Estimates for ideal, clean interfaces

[estimated r2SCAN+rVV10] film of Fm-3m SrCl2(110) on F-43m CdS(110): work of interfacial separation = 0.4 J m-2
[estimated r2SCAN+rVV10] film of P63/mmc Re(0001) on Fd-3m C(110) (remark: this method failed a lab check: work of separation): work of interfacial separation = 5.2 J m-2